Estimates from a network trained on simulations.

Calculations on a neutral O vacancy in PdCrO4 (space group C2/m) (O-rich) with ML-r²SCAN yield a formation energy E_f of 2.02 eV.
With ML-r²SCAN, we obtain for a neutral Si monovacancy in ZrSi2 (space group Cmcm, no. 63) (silicon-rich environment) a formation energy E_f of 1.03 eV.
Calculations on a neutral Se monovacancy in CrHf3Se6 (space group R-3, no. 148) (selenium-rich environment) with ML-r²SCAN yield a formation energy E_f of 3.79 eV.
Calculations on a neutral S monovacancy in HgCu2S3 (space group R-3m, no. 166) (sulfur-rich environment) with ML-r2SCAN+rVV10 yield a formation energy E_f of 0.88 eV.
Calculations on a neutral N vacancy in Mo3In2N (space group P4132) (N-rich) with ML-r²SCAN yield a formation energy E_f of 1.22 eV.
With ML-r²SCAN, we obtain for a neutral Pt vacancy in GaPt8 (space group I4/mmm) (Pt-rich) a formation energy E_f of 0.60 eV.
Calculations on a neutral Pt vacancy in AgPtSi (space group P213) (Pt-rich) with ML-r²SCAN yield a formation energy E_f of 1.85 eV.
Calculations on a neutral Mg monovacancy in ordered Mg0.5Zn1.5Au (space group Immm, no. 71) (magnesium-rich environment) with ML-r²SCAN yield a formation energy E_f of 1.34 eV.
Calculations on a neutral O vacancy in SnP2O6 (space group R-3) (O-rich) with ML-r²SCAN yield a formation energy E_f of 4.06 eV.
With ML-r²SCAN, we obtain for a neutral Bi monovacancy in Ca14In15Bi5Sb6 (space group R-3m, no. 166) (bismuth-rich environment) a formation energy E_f of 1.78 eV.
With ML-r2SCAN+U, we obtain for a neutral Ga monovacancy in GaH2 (space group P21/c, no. 14) (gallium-rich environment) a formation energy E_f of 1.30 eV.
With ML-r²SCAN, we obtain for a neutral Ni monovacancy in NiPtF6 (space group R-3, no. 148) (nickel-rich environment) a formation energy E_f of 6.32 eV.
Calculations on a neutral Zn monovacancy in Mg2Zn12Cr (space group I4/m, no. 87) (zinc-rich environment) with ML-r²SCAN yield a formation energy E_f of 0.23 eV.
Calculations on a neutral La vacancy in LaS2 (space group Pnma) (La-rich) with ML-r2SCAN+rVV10 yield a formation energy E_f of 8.59 eV.
Calculations on a neutral Pd vacancy in Sr2Pd6In (space group C2/m) (Pd-rich) with ML-r²SCAN yield a formation energy E_f of 0.80 eV.
With ML-r²SCAN, we obtain for a neutral N monovacancy in Ba8Cu3In4N5 (space group Immm, no. 71) (nitrogen-rich environment) a formation energy E_f of 1.36 eV.